Surrogate-model predictions

[ML-predicted HSE] h-BN, V_N-Cl_i (remark: shallow levels aren't counted): (+/0) donor level above the valence band = 2.16 eV
[ML-estimated HSE] alpha-GaN, Br_N-O_N: association energy for neutral pair from neutral constituents (energy released on pairing) = 0.25 eV
[ML-HSE] m-HfO2, Na_Hf-Ti_Hf: association energy for (Na_Hf-Ti_Hf)^{+} formed from Na_Hf^{+} + Ti_Hf^{0} (energy released on pairing) = 0.37 eV
[estimated HSE] zinc-blende InP (F-43m, No. 216), P_In-Sr_In: association energy for Fermi level at the conduction band minimum (energy released on pairing) = 0.43 eV
[ML-predicted HSE] 4H-SiC, nitrogen diffusing interstitially, triply negative: migration barrier = 2.43 eV
[estimated HSE] wurtzite AlN (P63mc), Si on Al's site next to Te on N's site: association energy for (Si_Al-Te_N)^{0} formed from Si_Al^{+} + Te_N^{-} (energy released on pairing) = 1.96 eV
[ML-estimated HSE] monoclinic ZrO2, Cl_O-Si_O: association energy for Fermi level at the conduction band minimum (energy released on pairing) = 0.44 eV
[ML-HSE] c-Si, Na_i-Si_i: association energy for (Na_i-Si_i)^{+} formed from Na_i^{+} + Si_i^{0} (energy released on pairing) = 0.56 eV
[ML-HSE] C (Fd-3m), O on C's site next to interstitial Li (remark: shallow levels aren't counted): (0/−) acceptor level below the conduction band = 1.94 eV
[ML-HSE] CuAu-I ordered In0.5Ga0.5As, Mg_In-Si_In, ordered alloy: association energy for neutral pair from neutral constituents (energy released on pairing) = 0.9 eV
[ML-estimated HSE] α-Al2O3 (R-3c), Fe on Al's site next to a vacancy of O: association energy for (Fe_Al-V_O)^{2+} formed from Fe_Al^{0} + V_O^{2+} (energy released on pairing) = 0.42 eV
[ML-predicted HSE] beta-Ga2O3 (C2/m), interstitial Be next to interstitial Cu: association energy for (Be_i-Cu_i)^{3+} formed from Be_i^{2+} + Cu_i^{+} (energy released on pairing) = -0.44 eV